Output of a DFT surrogate for possibly hypothetical materials.

(11-1) Sn2ZnO5 surface in C2/c, No. 15, from the bulk band edges by ML-r2SCAN -> ionization energy 7.3 eV
(001) CsSb2S4 surface in P-1, No. 2, from the bulk band edges by ML-HSE06 -> ionization energy 4.2 eV
(111) Mn3BaS4 surface in Pma2, No. 28, from the bulk band edges by ML-HSE06 -> ionization energy 5.7 eV
(201) Bi4La2O9 surface in C2, No. 5, from the bulk band edges by ML-r2SCAN -> ionization energy 4.7 eV
(100) BiRe6InSe4S9 surface in C2/m, No. 12, from the bulk band edges by ML-HSE06 -> ionization energy 5.2 eV
(102) AgBaTeF surface in P4/nmm, No. 129, from the bulk band edges by ML-r2SCAN -> ionization energy 4.1 eV
(01-15) BiZn2LiB2O7 surface in R-3m, No. 166, from the bulk band edges by ML-r2SCAN -> ionization energy 6.2 eV
Ca2BiTaO6 in P21/m, (100) surface, from the bulk band edges by ML-r2SCAN -> ionization energy 4.5 eV
(10-10) TiRb2F6 surface in P-3m1, No. 164, from the bulk band edges by ML-r2SCAN -> ionization energy 7.8 eV
Ca3Sn3Te2S4 in P21/c, (100) surface, from the bulk band edges by ML-HSE06 -> ionization energy 4.2 eV
Cu6FeSbO8 in C2/m, (100) surface, from the bulk band edges by ML-r2SCAN+U -> ionization energy 5.1 eV
(001) V2SrO5 surface in Pmmn, No. 59, from the bulk band edges by ML-HSE06 -> ionization energy 5.3 eV